A Se vacancy in Mg6Te4SeO (P-3m1) was studied in ML-DFT-HSE06 (remark: further charges may be stable), where its ε(0/+) − E_v equals 1.43 eV. Within ML-DFT-r2SCAN, amorphous Sn68Mg22Ga10 oxide (remark: a learned potential made the glass) is found to have a total dielectric constant (electronic + ionic) of 13.7. Within ML-DFT-r2SCAN, the (010) surface of SrPt (Cmcm) is found to have a work function Φ of 2.47 eV. Within ML-DFT-r2SCAN, AgTaO3 (R-3) is found to have an average electron effective mass of 0.70 m_e. An isolated Al impurity in Pt was studied in ML-DFT-r2SCAN, where its heat of solution with respect to the pure elemental solute equals -2.96 eV. A substitutional Al impurity at the Mg site in Mg2GeO4 (Imma) was studied in ML-DD-RSH-CAM (remark: further charges may be stable), where its ε(0/+) − E_v equals 6.71 eV. Within ML-r2SCAN+rVV10, amorphous Ge16Se38Te46 (remark: a learned potential made the glass) is found to have a mass density ρ_m of 4.96 g cm⁻³. Within ML-r2SCAN+rVV10, amorphous In95Zr5 oxide (remark: a learned potential made the glass) is found to have a ΔE_f of -1.89 eV per atom. a-Se81Si12As7 was studied in ML-DFT-HSE06 (remark: a learned potential made the glass), where its predicted band gap E_g excluding band-tail states equals 2.39 eV. amorphous Ta86La12Sb2 oxide was studied in ML-DFT-r2SCAN (remark: a learned potential made the glass), where its predicted energy gap including band tails equals 3.61 eV. SrScGa2 (P4/mmm) was studied in ML-DFT-r2SCAN, where its E_f equals -0.48 eV per atom. SrMn2V2Cr2O14 (Cmc21) (at 300 K) was studied in ML-r2SCAN+U, where its lattice thermal conductivity κ_l in the absence of isotopic disorder equals 2.04 W/mK. Within ML-DFT-r2SCAN, rhodium in nickel at 800 K is found to have a free energy of grain boundary segregation of -0.24 eV. Within ML-DFT-r2SCAN, LiNiScF6 (P42nm) is found to have a valence-band hole effective mass of 26.7 m_e. Mg3CdBeTe5 (P21) was studied in ML-r2SCAN+rVV10, where its predicted band-gap energy equals 2.78 eV. Sr3Sc3Pa6FeRu3 (P21/m) was studied in ML-DFT-r2SCAN, where its predicted band-gap energy equals 0.00 eV.